melt-quenched amorphous (SiO2)0.794(SrO)0.148(P2O5)0.058 / ML-r²SCAN with HSE06's shift (remark: a learned potential made the glass; this method failed a lab check) / estimated Tauc gap energy E_T 7.0 eV
orthorhombic Pb2SBr2 (Pnma) / ML-HSEsol / estimated bandgap energy 2.7 eV
monoclinic Sr7Sn5O4 (001) surface (P21/m) / ML-r²SCAN+rVV10 / work function φ 3.2 eV
Ga4Ge3SiSe4 (P-3m1), neutral Si vacancy, Si-rich / ML-r2SCAN / defect formation energy 2.8 eV
β-Al0.5In0.25Ga1.25O3/β-Al1.5In0.25Ga0.25O3 heterojunction (substrate: β-AlGaO3(001)) / an ML model of a dielectric-dependent hybrid with spin–orbit coupling (remark: this method failed a lab check) / CBO (β-Al1.5In0.25Ga0.25O3 relative to β-Al0.5In0.25Ga1.25O3) 0.7 eV
In0.875Al0.125As0.6875P0.3125/GaAs on GaAs(001) / ML-HSE06 with spin–orbit coupling (remark: this method failed a lab check) / VBO (In0.875Al0.125As0.6875P0.3125 relative to GaAs) 0.1 eV
melt-quenched amorphous (B2O3)0.282(GeO2)0.385(SiO2)0.333 / ML-r²SCAN+rVV10 (remark: a learned potential made the glass) / density 2.6 g/cm3
monoclinic Ba10Sb2P3Br5 (10-1) surface (P21) / ML-r²SCAN+rVV10 / ionization potential (IP) 3.1 eV